Cs2OsO5 (Fmm2) by ML-r²SCAN+SOC -> spin-orbit-induced spin splitting in the conduction band 16 meV
rubidium oxalate (P21/c, #14) by ML-r²SCAN -> predicted hydrostatic deformation potential of the lowest direct gap (dE/d ln V) 0.6 eV
Al0.5625Ga0.4375As0.9375Sb0.0625/InAlAs (In fraction 0.8125) heterostructure, strained to InP (001) by ML-HSE06+SOC -> predicted energy gap of the first layer 1.4 eV
Ca3PdSi3 (C2/m) by ML-r²SCAN -> minimum Drude plasma frequency over polarization directions 1.9 eV